Machine-learning estimates for possibly hypothetical materials (not first-principles results).

crystal & space group & method & photon energy hν at the 10 per micron onset of direct absorption [eV] \\
\hline
Rb2TeOF4 & Cmcm & ML-r2SCAN+rVV10 shifted to the HSE06 gap & 6.8 \\
Ca8Gd15MnO32 & C2/m & ML-r2SCAN shifted to the HSE06 gap & 5.4 \\
Ba2SrTi12Hg9O36 & P21 & ML-r2SCAN+U shifted to the HSE06 gap & 4.2 \\
Na4Y3LaS8 & R-3m & ML-r2SCAN shifted to the HSE06 gap & 4.0 \\